Surrogate-model predictions

Q: What does surrogate r2SCAN+rVV10 give for lanthanum copper oxyselenide (102)/strontium hydride chloride (001)?
A: The work of separation is 0.61 J/m2.

Q: What does surrogate r2SCAN+rVV10 give for Pm-3n Mo3Ge(111) on Pbcn Mo2C(101)?
A: The work of separation is 5.12 J/m2.

Task: estimate the surrogate r2SCAN+rVV10 result for a gold(111)/dititanium nitride (110) stack (remark: this method has passed no lab check, and failed one on pairs that react).
Answer: work of separation 3.34 J/m2

Task: estimate the surrogate r2SCAN+rVV10 result for dicobalt silicide (001)/YNi₂(110).
Answer: work of separation 4.56 J/m2

Task: estimate the surrogate r2SCAN+rVV10 result for titanium disilicide (010) (Cmcm)/tin telluride (100) (remark: this method failed a lab check: work of separation).
Answer: work of separation 1.6 J/m2

Task: estimate the surrogate r2SCAN+rVV10 result for Pm-3m HoHg(111) on P63/mmc Ru(0001).
Answer: work of separation 3.39 J/m2

Q: What does surrogate r2SCAN+rVV10 give for P4/mmm TiAl(101) on F-43m BeS(110) (remark: this method failed a lab check: work of separation)?
A: The work of separation is 1.29 J/m2.

Q: What does surrogate r2SCAN+rVV10 give for hexagonal molybdenum disulfide (0001)/cadmium fluoride (110)?
A: The work of separation is 0.32 J/m2.

Task: estimate the surrogate r2SCAN+rVV10 result for Au(111) on ZrO2(101) (tetragonal zirconia structure) (remark: this method failed a lab check: a work of adhesion's change between two substrates).
Answer: work of separation 0.65 J/m2

Q: What does surrogate r2SCAN+rVV10 give for potassium bromide (110)/Ag₂GeS₃(100)?
A: The work of separation is 0.27 J/m2.

Task: estimate the surrogate r2SCAN+rVV10 result for tungsten mononitride (101̄2)/antimony selenide (100) (remark: this method failed a lab check: work of separation).
Answer: work of separation 2.4 J/m2

Task: estimate the surrogate r2SCAN+rVV10 result for Nb(110) on PdSi(011) (MnP structure) (remark: this method has passed no lab check, and failed one on pairs that react).
Answer: work of separation 3.57 J/m2

Task: estimate the surrogate r2SCAN+rVV10 result for cesium fluoride (100)/lithium hydride (100).
Answer: work of separation 0.28 J/m2

Q: What does surrogate r2SCAN+rVV10 give for hexagonal carbon(0001)/titanium trialuminide (112)?
A: The work of separation is 0.27 J/m2.

Task: estimate the surrogate r2SCAN+rVV10 result for a hafnium(0001)/V-terminated trivanadium silicide (111) stack (remark: this method has passed no lab check, and failed one on pairs that react).
Answer: work of separation 4.14 J/m2

Q: What does surrogate r2SCAN+rVV10 give for NbGa₃(101)/Ir₄Si₅(100)?
A: The work of separation is 3.02 J/m2.

Task: estimate the surrogate r2SCAN+rVV10 result for a beryllium(0001)/B-terminated magnesium diboride (0001) stack (remark: this method has passed no lab check, and failed one on pairs that react).
Answer: work of separation 4.32 J/m2

Task: estimate the surrogate r2SCAN+rVV10 result for niobium(111)/ditantalum nitride (0001).
Answer: work of separation 4.51 J/m2

Task: estimate the surrogate r2SCAN+rVV10 result for RuAl(110) on Pd-ended PdCoO2(0001) (delafossite structure) (remark: this method has passed no lab check, and failed one on pairs that react).
Answer: work of separation 4.95 J/m2

Task: estimate the surrogate r2SCAN+rVV10 result for an iron(110)/C49-type titanium disilicide (111) stack (remark: this method has passed no lab check, and failed one on pairs that react).
Answer: work of separation 4 J/m2

Q: What does surrogate r2SCAN+rVV10 give for P21/m PbTi3O7(100) on F-43m CuCl(110)?
A: The work of separation is 0.55 J/m2.

Task: estimate the surrogate r2SCAN+rVV10 result for PmPo(100)/tantalum nitride (101̄0) (P6̄m2).
Answer: work of separation 1.5 J/m2

Task: estimate the surrogate r2SCAN+rVV10 result for Pna21 ZnSiN2(010) on P21/c HfO2(10-1).
Answer: work of separation 1.86 J/m2

Task: estimate the surrogate r2SCAN+rVV10 result for I4/mcm CuAl2(101) on Fm-3m NiO(100) (remark: this method failed a lab check: work of separation).
Answer: work of separation 1.21 J/m2

Q: What does surrogate r2SCAN+rVV10 give for silicon(100)/Cu₂CdSiTe₄(001)?
A: The work of separation is 1.1 J/m2.

Task: estimate the surrogate r2SCAN+rVV10 result for Mo₃Ga(100)/pentamolybdenum trisilicide (100).
Answer: work of separation 4.69 J/m2

Task: estimate the surrogate r2SCAN+rVV10 result for Ba₃SnO(111)/aluminum arsenide (111)A (remark: this method failed a lab check: work of separation).
Answer: work of separation 1.69 J/m2

Q: What does surrogate r2SCAN+rVV10 give for neodymium nitride (100)/cubic lanthanum aluminate (100)?
A: The work of separation is 2.59 J/m2.

Task: estimate the surrogate r2SCAN+rVV10 result for R-3m GaGeTe(0001) on I-42d CuInSe2(110).
Answer: work of separation 0.21 J/m2

Task: estimate the surrogate r2SCAN+rVV10 result for Cr(110) on RhSi(110) (FeSi structure) (remark: this method has passed no lab check, and failed one on pairs that react).
Answer: work of separation 3.67 J/m2

Task: estimate the surrogate r2SCAN+rVV10 result for Fd-3m LaNi2(100) on Cmcm VB(010).
Answer: work of separation 4.02 J/m2

Q: What does surrogate r2SCAN+rVV10 give for a cobalt aluminide (110)/lanthanum aluminate (101̄4) stack (remark: this method failed a lab check: a work of adhesion's change between two substrates)?
A: The work of separation is 1.36 J/m2.